| compound | symmetry | theory | result |
|---|---|---|---|
| La3SiTe2 | I4/mmm | ML-r2SCAN+rVV10 | solar absorptance of an opaque sample 64 % |
| NaCu3ZnSi2S7 | P1 | ML-HSE06 hybrid DFT | magnetization M 0.00 μB/atom |